Pt(001) on ZrN(110) (rock salt structure) was studied in ML-r²SCAN+rVV10 (remark: this method failed a lab check), where its W_sep equals 4.33 J m-2. A neutral vacancy on the Mg sublattice in As1 Mg5 Rh6 (space group Immm) (Mg-rich) was studied in ML-r2SCAN, where its defect formation enthalpy ΔHf equals 2.81 eV.